Q: What does ML-r2SCAN meta-GGA give for La<sub>2</sub>Ni<sub>2</sub>Cu (#15)?
A: The rms Fermi velocity is 2.60 ×10⁵ m/s.